{"formula": "LiOS2V2", "sg": "P-3m1", "xc": "ML-DFT-r2SCAN", "G [GPa]": 59}
{"formula": "Ba4PO", "sg": "Cm", "xc": "ML-r²SCAN+rVV10", "predicted E_gap [eV]": 0.0}
{"formula": "Cr2H2Pd9SbW2", "sg": "P3", "xc": "ML-DFT-r2SCAN", "plasma frequency [eV]": 2.4}
{"formula": "BaNiAlSi2", "sg": "P-3m1", "case": "(10-10) surface", "xc": "ML-RPBE", "adsorption energy of CH3 calculated with the RPBE functional [eV]": 0.5}